Surrogate-model predictions

1. monoclinic HfO2, Ba on Hf's site next to Se on O's site: ML-estimated HSE06 Fermi-level-dependent binding energy at the host's own trapped hole's level 0.98 eV